Surrogate-model predictions

With estimated r2SCAN+rVV10, we obtain for hexagonal Pt$_{2}$Si$_{3}$ (10$\bar{1}$0) covered by body-centered tetragonal In (001) a work of separation W$_{sep}$ of 1.41 J/m².
With estimated r2SCAN+rVV10, we obtain for hexagonal YCu$_{5}$ (11$\bar{2}$1) covered by fcc Rh (110) a work of separation W$_{sep}$ of 3.98 J/m².